Task: estimate the ML-HSE result for a (0 0 1)-oriented LaCsOS surface (P4/nmm, #129) (from the bulk band edges).
Answer: CBM depth below vacuum 0.12 eV

Task: estimate the ML-HSE result for a (2 1 0)-oriented MgBaTe2 surface (P-4m2, #115) (from the bulk band edges).
Answer: CBM depth below vacuum 2.75 eV

Q: What does ML-r²SCAN+rVV10 give for the (0001) surface plane of SO2 (sulfur dioxide) (P-3, #147) (from the bulk band edges)?
A: The CBM depth below vacuum is 3.63 eV.

Q: What does ML-r²SCAN give for a (0 1 0)-oriented BaNb2B4O12 surface (C2/c, #15) (from the bulk band edges)?
A: The CBM depth below vacuum is 3.76 eV.

Task: estimate the ML-r²SCAN result for a (1 1 0)-oriented Rb2Be3O4 surface (Ibam, #72) (from the bulk band edges).
Answer: CBM depth below vacuum -0.59 eV

Task: estimate the ML-HSE result for the (1 0 0) surface plane of ZrO2 (zirconia) (P-43m, #215) (from the bulk band edges).
Answer: CBM depth below vacuum 3.12 eV

Task: estimate the ML-r²SCAN+U result for the (110) surface of InMoO4 (I41md) (from the bulk band edges).
Answer: CBM depth below vacuum 4.79 eV

Q: What does ML-HSE give for a (01-12)-oriented AmInF6 surface (R-3, #148) (from the bulk band edges)?
A: The CBM depth below vacuum is 5.20 eV.